* CsY₂Cu₂Sb₃ (No. 164), (0001) slab: ML-r2SCAN meta-GGA surface energy per unit area 0.33 J/m2
* ErSbBr₆ (No. 5): ML-r²SCAN+rVV10 hole effective mass 1.72 mₑ
* Ti₃SnMo₄ (No. 6): ML-r2SCAN meta-GGA resistivity ρ at 300 K 58 μΩ·cm
* ZnZrO₃ (No. 160): ML-r2SCAN meta-GGA bulk modulus B 176 GPa
* Cu₂CdGeSe₂S₂ (No. 5), Mg-for-Cu substitution (Mg(Cu)): ML-HSE06 hybrid DFT (remark: further charges may be stable) (+/0) thermodynamic transition level above the valence band edge 1.21 eV
* AlGaAs₂(001) covered by hafnium: ML-r2SCAN meta-GGA interface energy E_int -0.41 J/m2
* GePdO₄ (No. 14): ML-r2SCAN meta-GGA electronic part of the relative permittivity at the r²SCAN level 9.0
* LaMg₂In₃ (No. 194): ML-HSE06 hybrid DFT estimated Eg 0.00 eV
* Pnma PdSi(101) on R-3m RbYS2(11-20): ML-r²SCAN+rVV10 (remark: this method failed a lab check) ideal work of separation (W_sep) 0.92 J/m2
* Zn₇Al₂₂O₄₀ (No. 1): ML-r2SCAN meta-GGA hole effective mass 5.8 mₑ
* IrRhSe12I6 (C2): ML-r²SCAN+rVV10 heat of formation -0.12 eV atom⁻¹
* Li₃BS₃ (No. 62), Cl-for-S substitution (Cl(S)): ML-HSE06 hybrid DFT (remark: further charges may be stable) (+/0) thermodynamic transition level above the valence band edge 2.96 eV
* β-Al₂O₃/β-In₀.₅Ga₁.₅O₃ heterojunction, (2̄01) orientation, at the in-plane lattice constant of β-Al₀.₅Ga₁.₅O₃: an ML model of a dielectric-dependent hybrid + SOC (remark: this method failed a lab check) conduction band step from the first layer to the second layer -1.99 eV
* Rb₂TlGaSb₂ (No. 72): ML-r²SCAN+rVV10 electron band mass 0.42 mₑ
* Ca4Au3Pb (P4/mmm): ML-r2SCAN meta-GGA bulk modulus B 49.9 GPa
* In₀.₂₅Ga₀.₇₅P/In₀.₅₆₂₅Ga₀.₄₃₇₅As₀.₁₈₇₅P₀.₈₁₂₅ heterojunction, (001) orientation, at the in-plane lattice constant of AlP: ML-HSE06 + SOC (remark: this method failed a lab check) valence band step from the second layer to the first layer -0.28 eV